Within ML-r²SCAN, a neutral vacant C site in AuCAs (P-1, No. 2) (C-rich) is found to have a formation energy of 3.43 eV.

Within ML-r²SCAN, a neutral C vacancy in Nb8C (P-3m1) (C-rich) is found to have a formation energy of 2.40 eV.

A neutral vacant S site in Cs2PdS (cesium palladium sulfide) (Cmcm, No. 63) (S-rich) was studied in ML-r2SCAN+rVV10, where its formation energy equals 4.16 eV.

Within ML-r²SCAN, a neutral vacant Cu site in Pd-Cu-Mn compound Pd2Cu5Mn (Pbam, No. 55) (Cu-rich) is found to have a formation energy of 1.15 eV.